Learned estimates of DFT results for materials that may not exist (not first-principles results):

[ML-r2SCAN] GaMg5 (space group C2/m): ħω_p (intraband, unscreened) = 7.49 eV
[ML-r2SCAN] Ni9Ga2Sb (space group P4/mmm): ħω_p (intraband, unscreened) = 2.19 eV
[ML-r2SCAN] Ga10Zn10Y10La3Sr2 (space group F-43m): ħω_p (intraband, unscreened) = 1.94 eV
[ML-r2SCAN] Ti3N2H (space group P-3m1): ħω_p (intraband, unscreened) = 4.39 eV
[ML-r2SCAN] ScFeZr (space group Imma): ħω_p (intraband, unscreened) = 2.88 eV
[ML-r2SCAN] Mg4Ge2Bi (space group P2_1/m): ħω_p (intraband, unscreened) = 3.52 eV
[ML-r2SCAN] Fe3ScSi2 (space group P6/mmm): ħω_p (intraband, unscreened) = 1.76 eV
[ML-r2SCAN] Zn4Mg5Ba2 (space group C2/m): ħω_p (intraband, unscreened) = 3.49 eV
[ML-r2SCAN] Ta3Nb4Fe15B6Mo2 (space group P-1): ħω_p (intraband, unscreened) = 2.02 eV
[ML-r2SCAN] GaDySi2 (space group Cmcm): ħω_p (intraband, unscreened) = 4.75 eV
[ML-r2SCAN] SnIn2Ir2RuY3 (space group Amm2): ħω_p (intraband, unscreened) = 2.83 eV
[ML-r2SCAN] NiSmSi (space group Pnma): ħω_p (intraband, unscreened) = 3.20 eV